# Estimates from a network trained on simulations

When IrNi$_4$FeSc$_6$ [#8] is calculated with ML-DFT (r2SCAN), the second-order elastic constant C$_{11}$ is 173 GPa.